Surrogate-model predictions for materials that may not exist:

formula, functional, areal energy density of the interface [J/m²]
Si (110) with a NbAu₂ overlayer, ML-r²SCAN, 0.87
InP (001) with an YGa overlayer, ML-r²SCAN, -1.02
c-BN (001) with a V₃Si overlayer, ML-r²SCAN, 3.42
diamond (001) with a RhGe overlayer, ML-r²SCAN, 4.25
GaN (0001) with a ZrIr₃ overlayer, ML-r²SCAN, 1.45
CdTe (110) with a GdSi overlayer, ML-r²SCAN, -0.16
AlGaN₂ (0001̄) with a Mo₃Si overlayer, ML-r²SCAN, 1.69
c-BN (001) with a NbZn₃ overlayer, ML-r²SCAN, 4.26
ZnO (101̄0) with a HfGa₃ overlayer, ML-r²SCAN, -0.94
Cd₂SeTe (001) with a Zr₂Ni overlayer, ML-r²SCAN, -0.37
NbN on Si(111), ML-r²SCAN, 0.42
ScCu on GaAs(001), ML-r²SCAN, -0.96